# Predictions of a model fitted to DFT for materials that may not exist (not first-principles results)

Calculations on La8Sc3NiRuRh7 (I-4m2, No. 119) with ML-r2SCAN, quasi-harmonic to first order yield an average linear CTE at 300 K (r2SCAN) of 9.7 ppm/°C.
With ML-r2SCAN, quasi-harmonic to first order, we obtain for Ti2SSb3 (P-4m2, No. 115) an average linear CTE at 300 K (r2SCAN) of 12.7 ppm/°C.
With ML-r2SCAN, quasi-harmonic to first order, we obtain for ZrPtIn5 (P4/mmm, No. 123) an average linear CTE at 300 K (r2SCAN) of 15.7 ppm/°C.
Calculations on Ni3CrS4 (P-43m, No. 215) with ML-r2SCAN, quasi-harmonic to first order yield an average linear CTE at 300 K (r2SCAN) of 10.7 ppm/°C.
Calculations on PbPtSn2O6 (Cmmm) with ML-r2SCAN, quasi-harmonic to first order yield an average linear CTE at 300 K (r2SCAN) of 5.9 ppm/°C.
Calculations on Ti2ReRu (P4/mmm, No. 123) with ML-r2SCAN, quasi-harmonic to first order yield an average linear CTE at 300 K (r2SCAN) of 6.2 ppm/°C.
With ML-r2SCAN, we obtain for CsVO3 (R3c, No. 161) a mean linear CTE at 300 K of 20.8 ppm/°C.
Calculations on MgAlSiN3 (Cc) with ML-r2SCAN, quasi-harmonic to first order yield an average linear CTE at 300 K (r2SCAN) of 3.5 ppm/°C.
With ML-r2SCAN, quasi-harmonic to first order, we obtain for Ta2NbAl (Cmcm, No. 63) an average linear CTE at 300 K (r2SCAN) of 6.4 ppm/°C.
Calculations on ErHfN3O11 (P21, No. 4) with ML-r2SCAN, quasi-harmonic to first order yield an average linear CTE at 300 K (r2SCAN) of 15.3 ppm/°C.
With ML-r2SCAN, quasi-harmonic to first order, we obtain for K2WO(O2)F4 (Cmc21, No. 36) an average linear CTE at 300 K (r2SCAN) of 31.7 ppm/°C.
Calculations on La4Ta6O19 (I23, No. 197) with ML-r2SCAN, quasi-harmonic to first order yield an average linear CTE at 300 K (r2SCAN) of 5.5 ppm/°C.
With ML-r2SCAN, we obtain for LaPt2 (P6/mmm, No. 191) a mean linear CTE at 300 K of 9.4 ppm/°C.
Calculations on LiTaSe2 (P63/mmc, No. 194) with ML-r2SCAN+rVV10, quasi-harmonic to first order yield an average linear CTE at 300 K (r2SCAN) of 13.2 ppm/°C.
Calculations on Cd3GaPRu11W9 (Pm, No. 6) with ML-r2SCAN, quasi-harmonic to first order yield an average linear CTE at 300 K (r2SCAN) of 6.9 ppm/°C.
With ML-r2SCAN, quasi-harmonic to first order, we obtain for U3Mn6Ni3N11 (C2/m, No. 12) an average linear CTE at 300 K (r2SCAN) of 9.1 ppm/°C.
With ML-r2SCAN, quasi-harmonic to first order, we obtain for PtAlNbO6 (Cm) an average linear CTE at 300 K (r2SCAN) of 3.9 ppm/°C.
Calculations on AgTiNbO5 (P-1, No. 2) with ML-r2SCAN+rVV10, quasi-harmonic to first order yield an average linear CTE at 300 K (r2SCAN) of 6.3 ppm/°C.
Calculations on hardystonite (Ca2ZnSi2O7) with ML-r2SCAN, quasi-harmonic to first order yield an average linear CTE at 300 K (r2SCAN) of 9.9 ppm/°C.
With ML-r2SCAN, we obtain for LiBaSb (Pcca, No. 54) a mean linear CTE at 300 K of 18.2 ppm/°C.
Calculations on ZnInPS (Pmm2, No. 25) with ML-r2SCAN+rVV10, quasi-harmonic to first order yield an average linear CTE at 300 K (r2SCAN) of 6.0 ppm/°C.
Calculations on V2In3Ge7N6 (P2/m, No. 10) with ML-r2SCAN+rVV10, quasi-harmonic to first order yield an average linear CTE at 300 K (r2SCAN) of 8.4 ppm/°C.
With ML-r2SCAN, quasi-harmonic to first order, we obtain for Y4CoNi (P21/m, No. 11) an average linear CTE at 300 K (r2SCAN) of 10.0 ppm/°C.
With ML-r2SCAN, quasi-harmonic to first order, we obtain for Sr2MoO5 (C2/m, No. 12) an average linear CTE at 300 K (r2SCAN) of 13.8 ppm/°C.